These calculated values have been blurred a little, so none is exact

{"compound": "alpha-alumina", "system": "H–Ca complex (H_i–Ca_Al)", "method": "approximate HSE", "Eb (positive means attraction) for neutral defects [eV]": 5.78}